Estimated by a model fitted to DFT

Calculations on a substitutional I impurity at the O site next to a substitutional W impurity at the Hf site in HfO2 (Pca2_1) with ML-predicted DFT-HSE06 (remark: shallow levels aren't counted) yield a trap level Et − Ev (4−/5−) of 5.56 eV.

Calculations on Ge_i diffusion in α-quartz SiO2 (charge state -2) with surrogate DFT-r2SCAN yield a migration barrier of 0.95 eV.

With ML-DFT-HSE06, we obtain for a C interstitial defect next to a vanadium interstitial defect in 2H-WSe2 (remark: shallow levels aren't counted) a trap level Et − Ev (0/1−) of 1.4 eV.

Calculations on a substitutional Ca impurity at the Al site next to a substitutional Sn impurity at the Al site in wurtzite AlN with ML-predicted DFT-HSE06 yield an association energy (energy released on pairing) for Ca_Al (q = -1) + Sn_Al (q = +1) ⇌ (Ca_Al-Sn_Al) (q = 0) of 0.53 eV.

With surrogate DFT-HSE06, we obtain for a substitutional C impurity at the Al site next to a substitutional Si impurity at the O site in alpha-Al2O3 (R-3c) an association energy (energy released on pairing) for C_Al (q = 0) + Si_O (q = -1) ⇌ (C_Al-Si_O) (q = -1) of 5.15 eV.

Calculations on diffusion of C-site vanadium via C vacancies in 3C-SiC (charge state +2) with surrogate DFT-HSE06 yield a migration barrier of 6.05 eV.

With ML-predicted DFT-HSE06, we obtain for a substitutional B impurity at the Be site next to a substitutional Zn impurity at the Be site in wurtzite BeO (P6_3mc) (remark: shallow levels aren't counted) a trap level Et − Ev (1+/1−) of 7.12 eV.

Calculations on Pt_i diffusion in zinc-blende BAs (charge state 0) with estimated DFT-HSE06 yield a migration barrier of 1.3 eV.

With ML-predicted DFT-HSE06, we obtain for a substitutional C impurity at the O site next to a Cu interstitial defect in tetragonal SrTiO3 (I4/mcm) an association energy (energy released on pairing) for n-type limit, EF = Ec of 0.64 eV.

Calculations on B on Si's site next to interstitial Ni in zinc-blende SiGe (F-43m) (an ordered alloy) with ML-DFT-HSE06 yield an association energy (energy released on pairing) for p-type limit, EF = Ev of 0.56 eV.

Calculations on a substitutional Sc impurity at the Zn site next to a S vacancy in zinc-blende ZnS with ML-estimated DFT-HSE06 yield an association energy (energy released on pairing) for Sc_Zn (q = +1) + V_S (q = 0) ⇌ (Sc_Zn-V_S) (q = +1) of 0.54 eV.

Calculations on a B substitutional next to a Cl interstitial defect in Si-I with ML-predicted DFT-HSE06 yield an association energy (energy released on pairing) for neutral defects of 1.84 eV.